{"formula": "hexagonal C24H16K4P30", "sg": "P6_3/m", "xc": "ML-r2SCAN+rVV10", "electron effective mass m* [m0]": 3}